# Output of a DFT surrogate

Calculations on La₂Ta₆P [P4/nmm] with ML-DFT (r2SCAN) yield a smallest principal value of unscreened ħω_p of 2.16 eV.

With ML-DFT (r2SCAN), we obtain for La₃Mg₂Au₃Ir [Amm2] a smallest principal value of unscreened ħω_p of 2.77 eV.

Calculations on AlV₆C₂S₂O [P4/mmm] with ML-DFT (r2SCAN) yield a smallest principal value of unscreened ħω_p of 1.30 eV.

With ML-DFT (r2SCAN), we obtain for Y5Pd2Pt2 [Cmce] a smallest principal value of unscreened ħω_p of 2.10 eV.

Calculations on Ta4Nb2Ir3C3 [Pmc21] with ML-DFT (r2SCAN) yield a smallest principal value of unscreened ħω_p of 2.62 eV.

With ML-DFT (r2SCAN), we obtain for Sr₃Mg₇Ag₄ [C2/m] a smallest principal value of unscreened ħω_p of 3.61 eV.

With ML-DFT (r2SCAN), we obtain for VO₄Pt₄ [I4/mmm] a smallest principal value of unscreened ħω_p of 2.13 eV.

Calculations on CaFe₄As₃ [Pnma] with ML-DFT (r2SCAN) yield a smallest principal value of unscreened ħω_p of 1.35 eV.